Estimates, from a fitted model

For each compound: ML-estimated static dielectric constant; ML-estimated Debye temperature θ_D [K]; ML-estimated formation energy [eV/atom]; ML-estimated volume per atom [Å³]
TmNd3TbRb3O9 is 17.5 325 -3.18 17.85
I23 TiAl12O20 is 12.5 856 -3.41 9.46
NbTiCeO6 is 38.4 450 -3.36 12.79
SrGd2HfO6 is 23.6 412 -3.71 14.21
Mn0.2Cu0.8O is 11.3 342 -1.06 10.98
FeSrBO4 is 12.1 447 -2.60 11.96
Ca4LuB3O10 is 10.2 495 -3.29 12.31
AgCSNO2F4 is 4.40 157 -1.13 14.68
Sr2NdNbO6 is 30.7 418 -3.34 14.60
MgTb2I2O9 is 12.5 339 -2.15 14.36
TaDyHfO6 is 23.1 431 -3.61 12.38
YPrO3 is 23.2 442 -3.84 14.81
NiNb4NaPO14 is 23.1 486 -2.62 12.47
Cs2K3Cl5 is 5.4 182 -2.28 34.4
CuTeMoO6 is 14.5 310 -1.44 13.25
NbSrS2 is 13.6 353 -1.59 20.5